crystal  space group  case  theory  remark  result
Ca8SbP3I4  R-3m  -  ML-r2SCAN+rVV10  -  estimated band gap 1.6 eV
1L ZrS2/Bi(01-12) interface  -  -  ML-r2SCAN+rVV10 with HSE06 band edges  this method failed a lab check  electron barrier 0.3 eV
Tm3InS6  Pnnm, #58  S self-interstitial  ML-r2SCAN+rVV10 with HSE06 band edges  further charges may be stable; 4f levels left out  transition level above valence band (+1/0) 0.6 eV
IrAg3  Cmmm, #65  -  ML-r2SCAN+D4, from the Fermi surface  -  mean plasma frequency 6.2 eV